# Machine-learning estimates for real and hypothetical materials (not simulated directly)

ML-HSE06 predicts that Cl_O in Ge(SO3)2 (space group P2_1/c) (remark: further charges may be stable) has a (+/0) CTL above the VBM of 2.60 eV.